Estimated by a model fitted to DFT

| Formula | Method | Remark | Work of separation [J m⁻²] |
|---|---|---|---|
| cubic FeRh(100) covered by fcc Au(100) | ML-predicted r²SCAN+rVV10 | - | 4.63 |
| interface between Pb(001) and N-terminated antiperovskite-type Ti3AlN(111) | ML-predicted r²SCAN+rVV10 | this method has passed no lab check, and failed one on pairs that react | 1.18 |
| P4/mmm TiAl(001) on Pna21 BiInO3(010) | ML-predicted r²SCAN+rVV10 | this method failed a lab check: work of separation | 4.15 |
| CrB-type TaB(001) covered by tetragonal Ta3B2(110) | ML-predicted r²SCAN+rVV10 | - | 6.14 |
| cubic LaRh2(110) covered by fcc Rh(110) | ML-predicted r²SCAN+rVV10 | - | 4.72 |
| α2-Ti3Al(20-21) covered by monoclinic Ir4Si5(001) | ML-predicted r²SCAN+rVV10 | - | 4 |
| hexagonal Sc5Ge3(0001) covered by orthorhombic Pt3Ge2(101) | ML-predicted r²SCAN+rVV10 | - | 3.42 |
| Cu3Au(111) on BeAl2O4(100) (olivine structure) | ML-predicted r²SCAN+rVV10 | this method failed a lab check: a work of adhesion's change between two substrates | 1.53 |
| Pm-3m ScPt3(100) on P63/mmc WS2(0001) | ML-predicted r²SCAN+rVV10 | this method failed a lab check: work of separation | 1.33 |
| orthorhombic BaAg2(112) covered by orthorhombic CaAg(010) | ML-predicted r²SCAN+rVV10 | - | 1.06 |
| hexagonal C(0001) covered by CsCl-type TmTl(110) | ML-predicted r²SCAN+rVV10 | - | 0.86 |
| Im-3m K(100) on P63/mmc Pm(0001) | ML-predicted r²SCAN+rVV10 | - | 0.54 |
| I4/mcm Cr5B3(001) on Pm-3m Cu3Au(100) | ML-predicted r²SCAN+rVV10 | - | 4.64 |
| Im-3m Ta(110) on Pm-3m BaMoO3(100) | ML-predicted r²SCAN+rVV10 | - | 3.77 |
| body-centered tetragonal In(110) covered by MAX-phase Ti2AlN(10-10) | ML-predicted r²SCAN+rVV10 | - | 1.62 |
| cubic SrO(100) covered by cubic YIr2(110) | ML-predicted r²SCAN+rVV10 | this method failed a lab check: work of separation | 1.56 |
| fcc Au(110) covered by delafossite PtCoO2(01-12) | ML-predicted r²SCAN+rVV10 | - | 1.72 |
| monoclinic Bi2In4S9(001) covered by orthorhombic Sb2Se3(100) | ML-predicted r²SCAN+rVV10 | - | 0.45 |
| Pm-3m ScRh3(100) on C2/m CuAl(10-1) | ML-predicted r²SCAN+rVV10 | - | 5.1 |
| cubic GeTe(100) covered by orthorhombic Cu3Ge(001) | ML-predicted r²SCAN+rVV10 | this method failed a lab check: work of separation | 1.26 |
| Au(001) on N-ended Ta2N(11−21) (ε-Fe2N structure) | ML-predicted r²SCAN+rVV10 | this method has passed no lab check, and failed one on pairs that react | 1.74 |
| tetragonal ZrO2(101) covered by orthorhombic SrV2O6(100) | ML-predicted r²SCAN+rVV10 | - | 0.77 |
| tetragonal Cr5B3(112) covered by cubic FeRh(100) | ML-predicted r²SCAN+rVV10 | - | 5.36 |
| Fm-3m Ag(111) on P6/mmm NbB2(11-20) | ML-predicted r²SCAN+rVV10 | - | 2.34 |